Estimates for ideal, clean interfaces

[estimated r²SCAN+rVV10] Cmcm Al2TiO5(010) on top of I4/mmm Sr4As2O(001): interface separation energy = 0.63 J/m²
[estimated r²SCAN+rVV10] Cmcm VB(010) on Fd-3m LaPt2(100): interface separation energy = 3.53 J/m²
[estimated r²SCAN+rVV10] Pm-3n W(100) on top of Fm-3m TaN(100): interface separation energy = 4.01 J/m²
[estimated r²SCAN+rVV10] Fm-3m Cs2SnCl6(111) on top of R-3m Bi2Se3(0001): interface separation energy = 0.21 J/m²
[estimated r²SCAN+rVV10] Pmmn CuTe(001) on top of Pnna GeAsSe(001) (remark: this method failed a lab check: work of separation): interface separation energy = 0.26 J/m²
[estimated r²SCAN+rVV10] Pb(111) on HfN(001) (rock salt structure) (remark: this method has passed no lab check, and failed one on pairs that react): work of interfacial separation per unit area = 1.47 J/m²
[estimated r²SCAN+rVV10] P2_1 Te2O5(100) on top of Pnma GeSe(100): interface separation energy = 1.3 J/m²
[estimated r²SCAN+rVV10] Fm-3m LaMg3(110) on I41md NbAs(103): interface separation energy = 2.26 J/m²
[estimated r²SCAN+rVV10] P6_3/mmc ZrNi3(10-11) on top of I4/mmm Na2HgO2(110) (remark: this method failed a lab check: work of separation): interface separation energy = 2.91 J/m²
[estimated r²SCAN+rVV10] I4_1md NbP(103) on top of I-42d AgAlS2(101) (remark: this method failed a lab check: work of separation): interface separation energy = 0.95 J/m²
[estimated r²SCAN+rVV10] Sb(0001) on Nb2O5(111) (B-type pentoxide structure) (remark: this method failed a lab check: a work of adhesion's change between two substrates): work of interfacial separation per unit area = 0.31 J/m²
[estimated r²SCAN+rVV10] P-3m1 ZrS2(0001) on top of Cmc2_1 Ag2GeS3(100): interface separation energy = 0.26 J/m²
[estimated r²SCAN+rVV10] Cd(0001) on an Al-terminated Ta2AlC(0001) substrate (remark: this method has passed no lab check, and failed one on pairs that react): work of interfacial separation per unit area = 1.75 J/m²
[estimated r²SCAN+rVV10] Pm-3m LaCd(111) on top of Pm-3m LaZn(111): interface separation energy = 2.22 J/m²
[estimated r²SCAN+rVV10] P63/mmc Mg(0001) on F-43m BP(111)A (remark: this method failed a lab check: work of separation): interface separation energy = 1.9 J/m²
[estimated r²SCAN+rVV10] P-6m2 WN(10-10) on Fm-3m HfO2(111) (remark: this method failed a lab check: work of separation): interface separation energy = 0.83 J/m²